These calculated values have been blurred a little, so none is exact.

The transition level ε(-2/-1) measured from the VBM obtained with approximate PBE0 for Si on Zr's site in monoclinic ZrO2 (P21/c) (remark: some electrons of Si_Zr(-2) may be the host's own) is about 5.24 eV.
What does approximate r2SCAN meta-GGA give for the transition level ε(-2/0) measured from the VBM of an Al_Hf-Sc_Hf pair in HfZrO4 (No. 7, an ordered alloy) (remark: the host may rearrange around Al_Hf–Sc_Hf(0))? 0.54 eV.
Next is an Y_Hf-Y_Zr pair in HfZrO4 (No. 7, an ordered alloy), where approximate PBE0 puts the transition level ε(-2/0) measured from the VBM at about 1.47 eV.
Applied to a F_O-Y_Zr pair in HfZrO4 (No. 7, an ordered alloy), approximate r2SCAN meta-GGA gives the transition level ε(-2/0) measured from the VBM as about 4.55 eV.
Question: For a Na_Mg-Sc_Mg pair in periclase (MgO) (remark: at or just beyond a band edge in HSE06), what is the transition level ε(-1/0) measured from the VBM in approximate r2SCAN meta-GGA? Answer: 5.52 eV.
The transition level ε(0/+1) measured from the VBM that approximate PBE0 assigns to a Si_Hf-Y_Hf pair in zircon-type HfSiO4 (remark: the host may rearrange around Si_Hf–Y_Hf(+1)) is about 0.93 eV.
Within the approximate HSE06 hybrid DFT approximation, the transition level ε(-3/-1) measured from the VBM for a V_Ca-H_i pair in CaF2 (No. 225) (remark: v_Ca–H_i(-3) may not be converged) takes the value 7.5 eV.
If approximate PBE0 is used for a N_O-Ta_Hf pair in monoclinic HfO2 (No. 14), the resulting transition level ε(-2/-1) measured from the VBM is about 6.07 eV.
Our approximate HSE06 hybrid DFT estimate of the transition level ε(-1/0) measured from the VBM for C on S's site next to Se on S's site in 2H-MoS2 (P63/mmc) (remark: C_S–Se_S(-1) has its parts in two layers) is 0.74 eV.
This section concerns a C_O-Ga_i pair in monoclinic Ga2O3 (remark: C_O–Ga_i(+6) may not be converged), whose transition level ε(+3/+6) measured from the VBM in approximate HSE06 hybrid DFT is 1.26 eV.
System: the point defect Mo_Ga in β-Ga2O3 (No. 12); functional: approximate r2SCAN meta-GGA; transition level ε(0/+1) measured from the VBM: 2.18 eV.
Approximate r2SCAN meta-GGA puts the transition level ε(-4/-3) measured from the VBM for a vacancy of Si next to interstitial O in β-Si3N4 (P63/m) (remark: v_Si–O_i(-4) may not be converged; v_Si–O_i can rearrange into a lower defect) at 2.86 eV.
With the approximate r2SCAN meta-GGA functional, the transition level ε(0/+2) measured from the VBM for a Re_W-H_i pair in 2H-WS2 (No. 194) works out to about 0.09 eV.
Q: What is the approximate HSE06 hybrid DFT transition level ε(-1/+1) measured from the VBM for a Li_Zn-S_O pair in wurtzite ZnO (No. 186)? A: 1.1 eV.
Result for a Li_Zn-Zn_Ga pair in InGaZnO4 (No. 10, an ordered alloy), approximate HSE06 hybrid DFT level, transition level ε(0/+1) measured from the VBM: 0.31 eV.
In the case of a La_Hf-Ti_Hf pair in HfSiO4 (No. 141), the transition level ε(0/+1) measured from the VBM from approximate r2SCAN meta-GGA is -0.3 eV.
